Estimates from a network trained on simulations for possibly hypothetical materials:

Calculations on amorphous SiO2/HfO2 with a mixed-oxide dipole layer (75% Ag, 25% Be) with ML-r²SCAN (remark: a learned potential made the glass; this method failed a lab check; the HfO2 is largely crystalline) yield a gate threshold voltage shift of -0.816 V. Calculations on substitutional Ag on the Ge site (Ag_Ge) in GeSb4S7 (P21/m) (at the defect's most favorable μ limit) with ML-r²SCAN+rVV10 with HSE06 band edges (remark: further charges may be stable) yield a defect formation energy E^f for a mid-gap Fermi level of 0.26 eV. With ML-r²SCAN, we obtain for Be in Al at 400 K a free energy of solute segregation to grain boundaries of -0.39 eV. Calculations on Ga5ICl4 (I4/m) with ML-r²SCAN+rVV10 yield a valence-band hole effective mass of 0.37 m0. With ML-r²SCAN, we obtain for a dilute Hf solute in Sr (P63/mmc) an E_sol relative to the pure solute element of 1.44 eV. With ML-RPBE, we obtain for a (110)-oriented surface of scandium iridium silicide (ScIrSi3) (I4mm) a DFT (RPBE) adsorption energy for H* of -0.32 eV. With ML-r²SCAN+U, we obtain for LiVO(PO4) (P212121) a shear modulus of 48.5 GPa. With an ML model of a learned potential, we obtain for amorphous Sb83Mg17 oxide a density of 4.30 g/cm3. With ML-r²SCAN with HSE06 band edges, we obtain for the Cr3Ge/c-BN (001) metal-semiconductor junction (remark: this method failed a lab check) an electron Schottky barrier of 3.27 eV. Calculations on ScHf2Zn9 intermetallic (R-3m) with ML-r²SCAN yield a plasma energy of 3.96 eV. Calculations on the (010) surface of Pd2AsP2Se (P21212) with ML-r²SCAN yield a hydrogen adsorption energy calculated with the r²SCAN functional of -0.46 eV. With ML-r²SCAN+rVV10 with HSE06 band edges, we obtain for cubic SiC2N4 (111) on top of orthorhombic FeP2 (010) an Ev(SiC2N4) - Ev(FeP2) of -1.38 eV.